Ca3Ir3Ag (130) in Cmcm, No. 63
functional: ML-r2SCAN
E_vac − EF: 3.3 eV

bilayer SnSe
functional: ML-r2SCAN+rVV10
remark: this method failed a lab check
work of adhesion: 0.49 J/m^2

Sr6CaIr(BO3)6 in R-3, No. 148
functional: ML-r2SCAN
static dielectric constant: 10

Al0.4375Ga0.5625P0.6875Sb0.3125/InxGa1−xP (x = 0.8125), (001) orientation, at the in-plane lattice constant of In0.8125Ga0.1875P
functional: ML-HSE06 + spin-orbit coupling
remark: this method failed a lab check
conduction band offset (In0.8125Ga0.1875P relative to Al0.4375Ga0.5625P0.6875Sb0.3125): -0.3 eV